{"compound": "CuSiHgTe2AuSe2", "space_group": "P3", "method": "ML-HSE06", "estimated VBM–CBM gap [eV]": 0.82}
{"compound": "NaYBiAuS4", "space_group": "R-3", "method": "ML-DD-RSH-CAM with spin-orbit coupling", "estimated VBM–CBM gap [eV]": 2.33}
{"compound": "Bi2YO4Br", "space_group": "P4/mmm", "method": "ML-HSE06", "estimated VBM–CBM gap [eV]": 2.34}
{"compound": "Ba5ScSe6", "space_group": "C2/m", "method": "ML-HSE06", "estimated VBM–CBM gap [eV]": 0.00}
{"compound": "C3H7O8Yb", "space_group": "P-1", "method": "ML-HSE06", "estimated VBM–CBM gap [eV]": 4.85}
{"compound": "LiPb2As5O10", "space_group": "P2_1/m", "method": "ML-HSE06", "estimated VBM–CBM gap [eV]": 3.96}
{"compound": "Ba4SiI4", "space_group": "C2/m", "method": "ML-HSE06", "estimated VBM–CBM gap [eV]": 0.70}
{"compound": "ZnGeP", "space_group": "P4_2/mnm", "method": "ML-HSE06", "estimated VBM–CBM gap [eV]": 0.00}
{"compound": "CuCdAlS3", "space_group": "C222", "method": "ML-HSE06", "estimated VBM–CBM gap [eV]": 2.31}
{"compound": "Rb2Y2SnS6", "space_group": "R32", "method": "ML-HSE06", "estimated VBM–CBM gap [eV]": 2.17}
{"compound": "Sc2Ta12FeTe8Se16", "space_group": "P6_3/mmc", "method": "ML-HSE06", "estimated VBM–CBM gap [eV]": 0.00}
{"compound": "K4BiF", "space_group": "Cmcm", "method": "ML-HSE06", "estimated VBM–CBM gap [eV]": 0.76}
{"compound": "LaSc2SbN2", "space_group": "P-1", "method": "ML-HSE06", "estimated VBM–CBM gap [eV]": 0.31}
{"compound": "C21H13ClO", "space_group": "P-1", "method": "ML-HSE06", "estimated VBM–CBM gap [eV]": 2.78}
{"compound": "Ba16Lu7Ga8O38", "space_group": "R3", "method": "ML-HSE06", "estimated VBM–CBM gap [eV]": 1.17}
{"compound": "SrLu2S3", "space_group": "Immm", "method": "ML-HSE06", "estimated VBM–CBM gap [eV]": 0.00}